Properties predicted by machine learning for real and hypothetical materials:

| formula | space group | system | functional | swap energy ΔE_swap for two nearby atoms [eV] |
|---|---|---|---|---|
| Cu2La2O5 | Pna21 | Cu and La on each other's sites, charge: 0 | ML-r²SCAN | 2.5 |
| La2O6Se | C2/c, #15 | pair of O_Se and Se_O antisite defects, charge: 0 | ML-r²SCAN | 9.2 |
| ScCuPbSe3 | Cmcm, #63 | pair of Cu_Pb and Pb_Cu antisite defects, charge: 0 | ML-r²SCAN | 1.6 |
| InPd | Pm-3m, #221 | pair of In_Pd and Pd_In antisite defects, charge: 0 | ML-r²SCAN | 1.6 |
| Ni3Rh | Pm-3m | Rh and Ni on each other's sites, charge: 0 | ML-r²SCAN | 0.1 |
| Ag2SbSeS2 | Cmc21, #36 | pair of Sb_Se and Se_Sb antisite defects, charge: 0 | ML-r²SCAN+rVV10 | 1.0 |
| Sb8Te9 | R-3m | Sb and Te on each other's sites, charge: 0 | ML-r²SCAN+rVV10 | 0.2 |
| Ru2Si | Pnma, #62 | pair of Ru_Si and Si_Ru antisite defects, charge: 0 | ML-r²SCAN | 1.6 |
| BiSbO2S | P-1, #2 | pair of Sb_Bi and Bi_Sb antisite defects, charge: 0 | ML-r²SCAN | 0.4 |
| InNi4Sr | F-43m, #216 | pair of In_Sr and Sr_In antisite defects, charge: 0 | ML-r²SCAN | 0.5 |
| TiCr2Ag2Te6 | P-31m, #162 | pair of Cr_Ti and Ti_Cr antisite defects, charge: 0 | ML-r²SCAN | 0.1 |
| BiY4Sb3 | I4/mmm, #139 | pair of Bi_Sb and Sb_Bi antisite defects, charge: 0 | ML-r²SCAN+rVV10 | 0.0 |
| Ga4As3P | Pmm2, #25 | pair of As_Ga and Ga_As antisite defects, charge: 0 | ML-r²SCAN+rVV10 | 2.8 |
| BiGdO3 | P42/m, #84 | pair of Gd_Bi and Bi_Gd antisite defects, charge: 0 | ML-r²SCAN | 1.1 |
| Sc6SO12 | R-3, #148 | pair of Sc_S and S_Sc antisite defects, charge: 0 | ML-r²SCAN | 2.0 |
| In2Al5 | Ibam, #72 | pair of In_Al and Al_In antisite defects, charge: 0 | ML-r²SCAN | 0.1 |
| Ta2GaGe14W7 | P21/c | Ge and W on each other's sites, charge: 0 | ML-r²SCAN | 2.6 |
| Ag7CuSb8Te8 | P-1, #2 | pair of Sb_Te and Te_Sb antisite defects, charge: 0 | ML-r²SCAN+rVV10 | 0.2 |
| TePt6Se7 | Cmcm | Pt and Se on each other's sites, charge: 0 | ML-r²SCAN+rVV10 | 2.3 |
| Zr4RuP | P4/mcc | Ru and Zr on each other's sites, charge: 0 | ML-r²SCAN | 2.2 |
| PbGe3Te4 | Pm-3m, #221 | pair of Pb_Ge and Ge_Pb antisite defects, charge: 0 | ML-r²SCAN+rVV10 | -0.1 |
| Pt7AgCr3Ta33 | Amm2, #38 | pair of Ag_Pt and Pt_Ag antisite defects, charge: 0 | ML-r²SCAN | -0.1 |
| Rh4Mn3Sc | Fmm2, #42 | pair of Mn_Rh and Rh_Mn antisite defects, charge: 0 | ML-r²SCAN | 0.3 |
| Ag2Pt5 | R-3m, #166 | pair of Pt_Ag and Ag_Pt antisite defects, charge: 0 | ML-r²SCAN | 0.1 |